Machine-learning estimates, not calculations

formula  space group  system  method  remark  result
baddeleyite-type HfO2  -  nearest-neighbor pair of a N atom at an interstitial site and a Hf interstitial  ML-HSE06  -  fixed-charge binding energy for Hf_i(+4) + N_i(+1) → Hf_i–N_i(+5) -0.47 eV
3C-SiC  -  C_Si substitutional defect and F at an interstitial site side by side  ML-HSE06  -  binding energy (Fermi level at the valence band's top) 1.24 eV
α-quartz SiO2  -  P_Si-Zn_Si pair  estimated HSE06  -  binding energy at E_F = mid-gap 2.47 eV
monoclinic ZrO2  P21/c  C at a Zr site next to a V_O vacancy  surrogate HSE06  -  binding energy (positive if they attract) (C_Zr(+1) + v_O(+2) → C_Zr–v_O(+3)) 1.08 eV
wurtzite AlN  -  one Ge atom in place of a host Al atom in the first coordination shell of the Na_Al substitutional defect  ML-HSE06  -  charge-conserving binding energy for Ge_Al(+1) + Na_Al(-1) → Ge_Al–Na_Al(0) 0.76 eV
alpha-Al2O3  R-3c  nearest-neighbor pair of interstitial aluminum and the oxygen vacancy  ML-estimated HSE06  shallow levels aren't counted  thermodynamic +2/+1 level above the valence band 5.87 eV
Hf0.5Zr0.5O2 in hafnia's polar orthorhombic form, with Hf and Zr in alternate (001) planes  -  nearest-neighbour pair of interstitial N and a single Sc atom replacing Hf  estimated HSE06  shallow levels aren't counted  +3/+2 thermodynamic level (from VBM) 0.86 eV
silicon  -  interstitial C atom and a single Si interstitial side by side  ML-HSE06  -  E_B (neutral) 3.27 eV